Predictions of a model fitted to DFT for known or invented materials (not simulated directly)

Within ML-r²SCAN, BaPuO3 (space group P21/m) is found to have a me* of 7.2 mₑ. Within ML-r2SCAN+U, triclinic Ba3CdCo2O6 (space group #1) is found to have a me* of 0.61 mₑ. orthorhombic Li3Ag2Al5S10 (space group #33) was studied in ML-r²SCAN, where its me* equals 0.37 mₑ. Within ML-r²SCAN, monoclinic KNaEr2O4 (space group #5) is found to have a me* of 0.57 mₑ. RbTaW2Se6 (space group P-62m) was studied in ML-r2SCAN+rVV10, where its me* equals 0.92 mₑ. orthorhombic KIn2Cl7 (space group #33) was studied in ML-r2SCAN+rVV10, where its me* equals 0.58 mₑ. Y3AgSiTe7 (space group P63) was studied in ML-r2SCAN+rVV10, where its me* equals 0.59 mₑ. Within ML-r2SCAN+rVV10, monoclinic C20H18Cu (space group #14) is found to have a me* of 5.5 mₑ. monoclinic rubidium dimolybdate (space group #15) was studied in ML-r²SCAN, where its me* equals 12.9 mₑ. Within ML-r2SCAN+rVV10, triclinic C15H13AgN8O3 (space group #2) is found to have a me* of 6.8 mₑ. Within ML-r2SCAN+rVV10, orthorhombic K2LiInAs2 (space group #64) is found to have a me* of 0.154 mₑ. triclinic Cu6OF11 (space group #1) was studied in ML-r²SCAN, where its me* equals 5.7 mₑ. monoclinic CsAuGe2 (space group #14) was studied in ML-r²SCAN, where its me* equals 0.43 mₑ. Within ML-r²SCAN, BaIn2P2O7 (space group R32) is found to have a me* of 0.95 mₑ. monoclinic C12H14Br4HfF2N2 (space group #14) was studied in ML-r2SCAN+rVV10, where its me* equals 12.1 mₑ. Within ML-r²SCAN, triclinic NaPuMn2NiNO12 (space group #2) is found to have a me* of 9.0 mₑ. Within ML-r²SCAN, K4OsO6 (space group R-3c) is found to have a me* of 4.4 mₑ. Within ML-r²SCAN, monoclinic CuCdV4O12 (space group #15) is found to have a me* of 11.0 mₑ. Within ML-r2SCAN+U, monoclinic Ac5Co5O13F (space group #9) is found to have a me* of 4.1 mₑ. orthorhombic BaCr10O15 (space group #64) was studied in ML-r2SCAN+U, where its me* equals 12.3 mₑ. triclinic Li3SrSiO3N (space group #2) was studied in ML-r²SCAN, where its me* equals 0.53 mₑ. Within ML-r²SCAN, rhombohedral Tl3Sc(OH)6 (space group #167) is found to have a me* of 0.62 mₑ. Within ML-r2SCAN+rVV10, monoclinic InTlMgCl6 (space group #15) is found to have a me* of 1.33 mₑ. Within ML-r²SCAN, rhombohedral Rb4Ba3Nb4B2O18 (space group #146) is found to have a me* of 2.60 mₑ.